Estimated by a model fitted to DFT

At the surrogate r2SCAN+rVV10 level, Pm-3m ScPd3(100) on I4/mmm SnF4(001) (remark: this method failed a lab check: work of separation) shows a W<sub>sep</sub> of 2.28 J m-2.

According to surrogate r2SCAN+rVV10, cubic scandium trialuminide (111) grown on ε-GaSe (0001) (remark: this method failed a lab check: work of separation) has a W<sub>sep</sub> of 0.42 J m-2.

At the surrogate r2SCAN+rVV10 level, hexagonal samarium (0001) grown on cubic scandium dodecaboride (111) shows a W<sub>sep</sub> of 4.47 J m-2.

At the surrogate r2SCAN+rVV10 level, pyrite-type palladium diantimonide (111) grown on tetragonal titanium diantimonide (112) shows a W<sub>sep</sub> of 1.74 J m-2.

According to surrogate r2SCAN+rVV10, Fm-3m Yb(111) on P63/mmc MoSe2(0001) (remark: this method failed a lab check: work of separation) has a W<sub>sep</sub> of 1.17 J m-2.

At the surrogate r2SCAN+rVV10 level, orthorhombic disilicon dinitride oxide (010) grown on silica (101) [P4<sub>1</sub>2<sub>1</sub>2] shows a W<sub>sep</sub> of 2.81 J m-2.

According to surrogate r2SCAN+rVV10, cubic scandium nitride (100) grown on silica (001) [P4<sub>1</sub>2<sub>1</sub>2] has a W<sub>sep</sub> of 1.9 J m-2.

At the surrogate r2SCAN+rVV10 level, Pm-3m YPd3(100) on P63/mmc BaAgP(10-10) (remark: this method failed a lab check: work of separation) shows a W<sub>sep</sub> of 1.87 J m-2.

According to surrogate r2SCAN+rVV10, I4/mcm Zr2Si(211) on Im-3m V(100) has a W<sub>sep</sub> of 3.83 J m-2.

According to surrogate r2SCAN+rVV10, α-Pt<sub>2</sub>Si (101) grown on cubic indium phosphide (110) (remark: this method failed a lab check: work of separation) has a W<sub>sep</sub> of 1.58 J m-2.

According to surrogate r2SCAN+rVV10, Fm-3m Mg2Si(111) on Pnma YCuS2(001) has a W<sub>sep</sub> of 0.71 J m-2.

According to surrogate r2SCAN+rVV10, P63mc KSnAs(10-10) on Pm-3m KZnF3(100) has a W<sub>sep</sub> of 0.69 J m-2.

According to surrogate r2SCAN+rVV10, tetragonal zirconium dihydride (101) grown on trigonal dititanium oxide (01-11) has a W<sub>sep</sub> of 2.26 J m-2.

According to surrogate r2SCAN+rVV10, trigonal silver subfluoride (01-11) grown on hexagonal titanium diboride (10-12) has a W<sub>sep</sub> of 3.2 J m-2.

At the surrogate r2SCAN+rVV10 level, cubic Co<sub>2</sub>MnSi (110) grown on cubic aluminum arsenide (110) (remark: this method failed a lab check: work of separation) shows a W<sub>sep</sub> of 2.3 J m-2.

According to surrogate r2SCAN+rVV10, fcc actinium (110) grown on orthorhombic Hf<sub>3</sub>AlN (001) has a W<sub>sep</sub> of 2.19 J m-2.

At the surrogate r2SCAN+rVV10 level, hexagonal Pt<sub>2</sub>Si<sub>3</sub> (10-10) grown on cubic TiIr<sub>3</sub> (100) shows a W<sub>sep</sub> of 4.32 J m-2.

At the surrogate r2SCAN+rVV10 level, monoclinic titanium monoxide (20-1) grown on cubic ruthenium aluminide (110) shows a W<sub>sep</sub> of 3.32 J m-2.

According to surrogate r2SCAN+rVV10, Im-3m W(110) on I-42d AgAlTe2(110) (remark: this method failed a lab check: work of separation) has a W<sub>sep</sub> of 2.01 J m-2.

According to surrogate r2SCAN+rVV10, a film of platinum (001) on magnesium carbonate (10−14) (remark: this method failed a lab check: a work of adhesion's change between two substrates) has a W<sub>sep</sub> of 0.61 J m-2.

According to surrogate r2SCAN+rVV10, rhombohedral Y<sub>6</sub>WO<sub>12</sub> (10-11) grown on cubic zinc sulfide (110) has a W<sub>sep</sub> of 0.81 J m-2.

According to surrogate r2SCAN+rVV10, P42/mnm V8N(110) on I-42d ZnSnSb2(110) (remark: this method failed a lab check: work of separation) has a W<sub>sep</sub> of 3.02 J m-2.

According to surrogate r2SCAN+rVV10, rhombohedral trinickel diselenide (10-11) grown on β′-TaRu (110) has a W<sub>sep</sub> of 2.94 J m-2.

According to surrogate r2SCAN+rVV10, P-3m1 Tm2O2S(0001) on I41/amd TbVO4(100) has a W<sub>sep</sub> of 1.03 J m-2.